1. tetragonal As2 Cs1 Ru4 Ti2 in I4/mmm, #139: ML-DFT-HSE06 predicted band gap 0.00 eV
2. cubic O7 Tc2 Y2 in Fd-3m, #227: ML-DFT-HSE06 predicted band gap 2.83 eV
3. tetragonal Fr1 Na2 Nb1 S4 in I-42m, #121: ML-DFT-HSE06 predicted band gap 3.17 eV
4. monoclinic Os1 Ru1 Si4 in P2/m, #10: ML-GW (G0W0@r2SCAN) predicted band gap 0.89 eV
5. Y3W2BiO12 in Pc: ML-DFT-HSE06 predicted band gap 3.80 eV
6. cubic Hf1 Ir1 Sb1 in F-43m, #216: ML-DFT-HSE06 predicted band gap 1.55 eV
7. hexagonal Cs1 O2 Tb1 in P63/mmc, #194: ML-DFT-HSE06 (remark: 4f levels left out) predicted band gap 4.26 eV
8. triclinic O6 Se1 U1 in P-1, #2: ML-DFT-HSE06 predicted band gap 4.32 eV
9. triclinic Ca6 Cl6 H3 N3 Sr1 in P-1, #2: ML-DFT-HSE06 predicted band gap 3.88 eV
10. tetragonal Ge1 Mg1 N4 Y2 in I-42m, #121: ML-G0W0 with spin-orbit coupling predicted band gap 3.35 eV
11. Sr3La8Si5Ag9 in P-43m: ML-DFT-HSE06 predicted band gap 0.00 eV
12. monoclinic Cu1 Ge10 H10 N4 O6 in P21/c, #14: ML-DFT-HSE06 predicted band gap 2.94 eV
13. Ag2Mg2S3 in P42/nmc: ML-DFT-HSE06 predicted band gap 2.03 eV
14. Na3CuNb12O32 in P222: ML-DD-r2SCANH with spin-orbit coupling predicted band gap 2.31 eV
15. La5Tc2O12 in C2/m: ML-DFT-HSE06 predicted band gap 1.28 eV
16. triclinic Nd2 O5 Pt1 Sr1 in P1, #1: ML-DFT-HSE06 (remark: 4f levels left out) predicted band gap 3.79 eV
17. monoclinic Fe1 Ru1 Sc2 Te6 in Pc, #7: ML-DFT-HSE06 predicted band gap 0.07 eV
18. cubic Al2 C3 Ca3 S12 in Ia-3d, #230: ML-DFT-HSE06 predicted band gap 2.87 eV
19. orthorhombic Cd2 O4 Pt1 in Pbam, #55: ML-DFT-HSE06 predicted band gap 2.05 eV
20. Ba4Mg3Pt3O13 in C2221: ML-DFT-HSE06 predicted band gap 3.67 eV
21. CsKMoSe4 in P21/m: ML-DFT-HSE06 predicted band gap 1.76 eV
22. cubic Ir1 Si2 Ta1 in F-43m, #216: ML-DFT-HSE06 predicted band gap 0.21 eV
23. Ba4TiAl2N6 in P1: ML-DFT-HSE06 predicted band gap 2.78 eV
24. monoclinic F6 Fe1 Pt1 in C2/m, #12: ML-DFT-HSE06 predicted band gap 2.10 eV